Machine-learning estimates for possibly hypothetical materials.

At the ML-r²SCAN with HSE06 band edges level, Co substituting for Cd in CdBeS2 (Pna21) (remark: further charges may be stable) shows a (0/-) charge transition level above the VBM of 2.88 eV.
According to ML-r²SCAN with HSE06 band edges, Li substituting for Mg in MgSi3 (P-3) (remark: further charges may be stable) has a (0/-) charge transition level above the VBM of 0.03 eV.